Estimates for ideal, clean interfaces

Calculations on tetragonal ZnSnP2(110) on orthorhombic CaZrO3(100) with ML-predicted r²SCAN+rVV10 yield a work of separation per unit area of 1.3 J m⁻². With ML-predicted r²SCAN+rVV10, we obtain for P-6m2 ZrTe(10-10) on Pm-3m CsCl(110) (remark: this method failed a lab check: work of separation) a work of separation per unit area of 0.3 J m⁻². With ML-predicted r²SCAN+rVV10, we obtain for Pnma LaLuO3(111) on F-43m InAs(110) a work of separation per unit area of 0.6 J m⁻². Calculations on Pm-3m LiTl(110) on F-43m GaN(110) with ML-predicted r²SCAN+rVV10 (remark: this method failed a lab check: work of separation) yield a work of separation per unit area of 1.4 J m⁻². Calculations on tetragonal Li2CN2(101) on tetragonal AgYTe2(100) with ML-predicted r²SCAN+rVV10 yield a work of separation per unit area of 0.3 J m⁻². With ML-predicted r²SCAN+rVV10, we obtain for trigonal AlPO4(10-10) on orthorhombic CsS(101) a work of separation per unit area of 0.5 J m⁻². Calculations on body-centered cubic Ta(100) on hexagonal Zr(10-10) with ML-predicted r²SCAN+rVV10 yield a work of separation per unit area of 4.1 J m⁻². With ML-predicted r²SCAN+rVV10, we obtain for anti-ThCr2Si2-type Gd2BiO2(101) on tetragonal BaSe3(001) (remark: this method failed a lab check: work of separation) a work of separation per unit area of 1.2 J m⁻². Calculations on tetragonal Nb5Te4(110) on cubic CsBr(110) with ML-predicted r²SCAN+rVV10 (remark: this method failed a lab check: work of separation) yield a work of separation per unit area of 0.3 J m⁻². Calculations on Pnma SrNbO3(010) on P4/mmm NbIr(110) with ML-predicted r²SCAN+rVV10 yield a work of separation per unit area of 3.8 J m⁻². With ML-predicted r²SCAN+rVV10, we obtain for cubic ZrIr3(110) on trigonal HfTe2(0001) a work of separation per unit area of 1.8 J m⁻². With ML-predicted r²SCAN+rVV10, we obtain for tetragonal MoB(001) on tetragonal SrNb4O6(001) a work of separation per unit area of 1.5 J m⁻². Calculations on tetragonal TaO2(100) on WC-type ZrTe(10-11) with ML-predicted r²SCAN+rVV10 yield a work of separation per unit area of 1.9 J m⁻². Calculations on cubic ZrRh3(110) on delafossite PtCoO2(0001) with ML-predicted r²SCAN+rVV10 yield a work of separation per unit area of 5.3 J m⁻². Calculations on cubic ZnAl2O4(110) on B1 LiF(100) with ML-predicted r²SCAN+rVV10 yield a work of separation per unit area of 0.8 J m⁻². Calculations on Pnma TiSi(001) on P42/mnm TaO2(100) with ML-predicted r²SCAN+rVV10 yield a work of separation per unit area of 1.6 J m⁻². Calculations on Cmcm NiB(111) on Cmcm BaPd(010) with ML-predicted r²SCAN+rVV10 yield a work of separation per unit area of 1.5 J m⁻². Calculations on orthorhombic MoP2(010) on α-Li2O(111) with ML-predicted r²SCAN+rVV10 (remark: this method failed a lab check: work of separation) yield a work of separation per unit area of 0.4 J m⁻². With ML-predicted r²SCAN+rVV10, we obtain for cubic LaMg(100) on CrB-type NiB(010) a work of separation per unit area of 2.6 J m⁻². With ML-predicted r²SCAN+rVV10, we obtain for P63/mmc Zn(0001) on R-3m RbHoS2(10-14) (remark: this method failed a lab check: work of separation) a work of separation per unit area of 0.7 J m⁻². Calculations on cubic Ir(111) on orthorhombic AuSn4(001) with ML-predicted r²SCAN+rVV10 yield a work of separation per unit area of 2.5 J m⁻². Calculations on body-centered cubic Mo(110) on tetragonal LuPO4(110) with ML-predicted r²SCAN+rVV10 (remark: this method failed a lab check: work of separation) yield a work of separation per unit area of 1.4 J m⁻². With ML-predicted r²SCAN+rVV10, we obtain for P63/mcm Hf5Si3(10-10) on Pm-3m VIr3(110) a work of separation per unit area of 5.8 J m⁻². Calculations on orthorhombic FeAl6(111) on face-centered cubic Pt(111) with ML-predicted r²SCAN+rVV10 yield a work of separation per unit area of 4.7 J m⁻².